In place of calculations or measurements, all entries below give a machine-learned model's estimate of what the named method would yield. Some random noise has been added.

Q: What is the ML-predicted r2SCAN meta-GGA dopant segregation energy (best interface site relative to the semiconductor interior, negative if the interface is preferred) for molybdenum at an interstitial site at the boundary between Si(110) and a film of Cu3Se2 (relaxed from COD 9009856) (remark: an idealized interface)? A: -2.18 eV.
Using ML-predicted r2SCAN meta-GGA, we find that the interfacial segregation energy (energy at the preferred interface site, taking the semiconductor interior as zero) for nitrogen substituting for Si at the interface that Si(100) forms with ZrGe (FeB type) (remark: an idealized interface) is -2.6 eV.
For the F_i defect at the boundary between Ge(100) and a film of Zr (remark: an idealized interface), the segregation energy expected from ML-predicted r2SCAN meta-GGA is -2.3 eV.
The segregation energy (energy change on moving the dopant from inside the semiconductor to its most stable interface site) obtained with ML-predicted r2SCAN meta-GGA for an interface between Ni2Ge and Si(110) containing germanium on the Si sublattice (remark: an idealized interface) is 0.23 eV.
Method: ML-predicted r2SCAN meta-GGA; property: dopant segregation energy; structure: tin occupying one Ge site placed at the Zr3Si2-on-Ge(111) interface (remark: an idealized interface); value: -0.6 eV.
Result for Ir on Si(100) with the arsenic-on-Si substitution at the interface (remark: an idealized interface), ML-predicted r2SCAN meta-GGA level, segregation energy per atom (most stable interface position minus a position inside the semiconductor): -1.1 eV.
The interface segregation energy (lowest-energy interface site minus semiconductor bulk site) that ML-predicted r2SCAN meta-GGA assigns to a substitutional gallium atom at the junction of a-Ti0.6Zn0.4O1.6 and SiGe(100) (remark: an idealized interface; a learned potential made the glass) is 0.13 eV.
Here the segregation energy (minimum dopant energy over interface sites minus its energy within the semiconductor) for the zinc interstitial at the interface between Mo8P5 and Si(111) (remark: an idealized interface) is given by ML-predicted r2SCAN meta-GGA as -2.2 eV.
What does ML-predicted r2SCAN meta-GGA give for the dopant segregation energy (positive if the dopant prefers the semiconductor interior to every interface site) of the a-Sc0.9Hf0.1O1.55/Si(100) interface with an interstitial lithium atom (remark: an idealized interface; a learned potential made the glass)? -2.2 eV.
For an extra manganese atom between lattice sites where WGe2 meets Ge(111) (remark: an idealized interface), the segregation energy (negative when the best interface site is more stable than a site inside the semiconductor) expected from ML-predicted r2SCAN meta-GGA is -2.1 eV.
Turning to the oxygen interstitial at the junction of a-HfO2 and Ge(100) (remark: an idealized interface; a learned potential made the glass), the ML-predicted r2SCAN meta-GGA segregation energy (dopant energy at the best interface site minus that inside the semiconductor) amounts to -0.82 eV.
Our ML-predicted r2SCAN meta-GGA estimate of the segregation energy (final minus initial energy as the dopant leaves the semiconductor interior for the best interface site) for an interstitial iron atom located at the Si(100)/Ti2Pd3 boundary (remark: an idealized interface) is about -2.0 eV.
System: lithium at an interstitial site at the plane of contact between W (bcc) and Si(100) (remark: an idealized interface); functional: ML-predicted r2SCAN meta-GGA; dopant segregation energy (positive if the dopant prefers the semiconductor interior to every interface site): -0.6 eV.
For the oxygen interstitial sitting between the PdCoO2 film and the Si(111) surface (remark: an idealized interface), we find the ML-predicted r2SCAN meta-GGA bulk-to-interface transfer energy (dopant energy at the best interface site minus that in the semiconductor) to be -2.3 eV.
